Estimates for ideal, clean interfaces

{"compound": "I4/mcm TiSb2(101) on I4/mmm Ca4As2O(001)", "method": "estimated r²SCAN+rVV10", "remark": "this method failed a lab check: work of separation", "separation work [J/m2]": 0.89}
{"compound": "chalcopyrite ZnSnSb2(110) covered by cubic TiRu(110)", "method": "estimated r²SCAN+rVV10", "remark": "this method failed a lab check: work of separation", "separation work [J/m2]": 2.52}
{"compound": "orthorhombic La3TaO7(110) covered by fluorite CaF2(111)", "method": "estimated r²SCAN+rVV10", "separation work [J/m2]": 0.81}
{"compound": "orthorhombic CaCl2(010) covered by orthorhombic KNbO3(100)", "method": "estimated r²SCAN+rVV10", "separation work [J/m2]": 0.31}
{"compound": "Pbcn FeAl3Si2(001) on Pnma BaCeO3(010)", "method": "estimated r²SCAN+rVV10", "remark": "this method failed a lab check: work of separation", "separation work [J/m2]": 2.4}
{"compound": "Pnma ZrPtGe(101) on Fm-3m Ca(100)", "method": "estimated r²SCAN+rVV10", "separation work [J/m2]": 2.35}
{"compound": "Pm-3m YPt3(111) on Fm-3m RbI(110)", "method": "estimated r²SCAN+rVV10", "remark": "this method failed a lab check: work of separation", "separation work [J/m2]": 0.62}
{"compound": "tetragonal Zr5Te4(100) covered by orthorhombic YGe3(021)", "method": "estimated r²SCAN+rVV10", "separation work [J/m2]": 1.35}
{"compound": "tetragonal CuAlS2(110) covered by bcc W(100)", "method": "estimated r²SCAN+rVV10", "remark": "this method failed a lab check: work of separation", "separation work [J/m2]": 2.75}
{"compound": "cubic RbAu(110) covered by orthorhombic AlTaO4(010)", "method": "estimated r²SCAN+rVV10", "separation work [J/m2]": 0.69}
{"compound": "cubic ScF3(110) covered by trigonal CuScS2(11-20)", "method": "estimated r²SCAN+rVV10", "separation work [J/m2]": 0.79}
{"compound": "orthorhombic Cu3Sn(001) covered by rutile IrO2(101)", "method": "estimated r²SCAN+rVV10", "separation work [J/m2]": 2.04}
{"compound": "cubic SrHg(110) covered by tetragonal Sr2Nb5O9(001)", "method": "estimated r²SCAN+rVV10", "separation work [J/m2]": 1.11}
{"compound": "tetragonal MnAl(001) covered by hexagonal Mg(0001)", "method": "estimated r²SCAN+rVV10", "separation work [J/m2]": 2.18}
{"compound": "Pm-3m VIr3(100) on F-43m InAs(100)", "method": "estimated r²SCAN+rVV10", "remark": "this method failed a lab check: work of separation", "separation work [J/m2]": 3.55}
{"compound": "hexagonal MoN(11-20) covered by tetragonal TiSb2(112)", "method": "estimated r²SCAN+rVV10", "separation work [J/m2]": 2.52}
{"compound": "cubic La2O3(110) covered by cubic NbC(100)", "method": "estimated r²SCAN+rVV10", "remark": "this method failed a lab check: work of separation", "separation work [J/m2]": 1.08}
{"compound": "hexagonal TaB2(10-11) covered by D03 LaMg3(110)", "method": "estimated r²SCAN+rVV10", "separation work [J/m2]": 2.56}
{"compound": "rhombohedral RbNdSe2(10-14) covered by tetragonal Zr2Ni(211)", "method": "estimated r²SCAN+rVV10", "remark": "this method failed a lab check: work of separation", "separation work [J/m2]": 1.48}
{"compound": "Pm-3m KHgF3(110) on Pnma CaSnO3(100)", "method": "estimated r²SCAN+rVV10", "separation work [J/m2]": 1.77}
{"compound": "scheelite-type SrZnF4(101) covered by hexagonal MoS2(0001)", "method": "estimated r²SCAN+rVV10", "separation work [J/m2]": 0.27}
{"compound": "half-Heusler VFeSb(100) covered by hexagonal TaSi2(0001)", "method": "estimated r²SCAN+rVV10", "remark": "this method failed a lab check: work of separation", "separation work [J/m2]": 3.15}
{"compound": "cubic Fe3O4(110) covered by cubic LaPb3(110)", "method": "estimated r²SCAN+rVV10", "separation work [J/m2]": 1.65}
{"compound": "tetragonal Cu2CdSiTe4(110) covered by cubic CoSi(110)", "method": "estimated r²SCAN+rVV10", "remark": "this method failed a lab check: work of separation", "separation work [J/m2]": 1.42}